# Properties predicted by machine learning (not calculations)

According to ML-DFT-HSE06, the (131) surface of Ba4InSbO8 in Cmmm (from the bulk band edges) has a VBM depth below vacuum of 5.2 eV.